At the ML-r2SCAN+rVV10 with HSE06 band edges level, a perovskite GdScO3 (001)/hexagonal InN (11-20) stack (remark: 4f levels left out) shows a valence band offset ΔE_v (positive if lower in InN) of -1.45 eV. According to ML-r²SCAN, orthorhombic K9S6Te7V in Cmc21 has an effective mass of electrons of 2.68 m0. At the ML-r2SCAN+rVV10 with HSE06 band edges level, a monoclinic InGa3N4 (010) [wurtzite (11-20)]/cubic NaCl (110) stack shows a valence band offset ΔE_v (positive if lower in NaCl) of 2.64 eV. According to ML-r2SCAN+rVV10, amorphous Sb38Zn33As19Ga10 oxide (remark: a learned potential made the glass) has an elastic modulus of 85 GPa. At the ML-r2SCAN+U level, orthorhombic Al2O6Ru in Pnma shows a Drude plasma energy ħΩ_p of 0.85 eV. According to an ML model of a dielectric-dependent hybrid+SOC, the interface of BaxCa1−xTiO3 (x = 0.5) with Sr0.5Ca0.5Sn0.25Ti0.75O3 (substrate: SrTiO3(001)) (remark: this method failed a lab check) has a valence band offset ΔE_v (positive if lower in Sr0.5Ca0.5Sn0.25Ti0.75O3) of 0.37 eV. At the ML-r²SCAN level, amorphous Si77Sr18La5 oxynitride with 20% N (remark: a learned potential made the glass) shows an estimated electronic gap counting tail states of 3.57 eV. At the ML-r²SCAN level, a film of largely disordered AuMo on a-ZrO2, interfacial oxygen 2 nm⁻² (remark: a learned potential made the glass; this method failed a lab check) shows a Φ_m,eff of 4.56 eV. According to ML-r2SCAN+rVV10, the Ta (110)/1L-h-BN contact has an unrelaxed work of separation W_sep of 0.32 J/m². According to ML-r2SCAN with HSE06's shift, amorphous B32Si27Al24Ti17 oxide (remark: a learned potential made the glass; this method failed a lab check) has an estimated E_g (Tauc) of 4.59 eV. According to ML-r²SCAN, the point defect V_Mo^{0} in cubic LiMoTi2 in Fm-3m (under molybdenum-rich conditions) has an energy of formation of 2.01 eV. At the ML-GGA-PBEsol level, a (107) slab of tetragonal IIn2K2Sb2 in I4/mmm shows a work function φ of 3.61 eV.